Estimates for ideal, clean interfaces

Formula, Theory, Remark, Work of separation [J m⁻²]
hexagonal Ta2AlC(0001) on top of B27-TiB(101), estimated r2SCAN+rVV10, -, 4.8
tetragonal Ta2Se(001) on top of cubic ZrRh3(111), estimated r2SCAN+rVV10, -, 1.68
tetragonal Ba2OTe(001) on top of tetragonal Rb2CaH4(001), estimated r2SCAN+rVV10, -, 0.2
hexagonal Ru(0001) on top of face-centered cubic Ag(110), estimated r2SCAN+rVV10, -, 2.81
P4/mmm CuAu(110) on Pnnm Bi2O2S(110), estimated r2SCAN+rVV10, this method failed a lab check: work of separation, 0.83
tetragonal V8N(100) on top of tetragonal PaAs2(001), estimated r2SCAN+rVV10, -, 3.61
Au(001)/C40-type NbSi2(0001) interface, estimated r2SCAN+rVV10, "this method has passed no lab check, and failed one on pairs that react", 2.85
P21/m ZrS3(001) on F-43m AlSb(110), estimated r2SCAN+rVV10, -, 0.4
tetragonal W2B(101) on top of bcc K(100), estimated r2SCAN+rVV10, -, 1.11
P-6m2 MoP(0001) on P-6m2 TaN(10-11), estimated r2SCAN+rVV10, -, 5.24
cubic CoGa(110) on top of monoclinic Al2O3(100), estimated r2SCAN+rVV10, this method failed a lab check: work of separation, 0.36
cubic YZn(111) on top of trigonal GeO2(10-10), estimated r2SCAN+rVV10, this method failed a lab check: work of separation, 3.65